# Estimates from a network trained on simulations for possibly hypothetical materials (not calculations)

When NaCaAsO₄·6H₂O (Pmn2₁, no. 31) is calculated with ML-r²SCAN+rVV10, the hole mass is 18.9 m_e.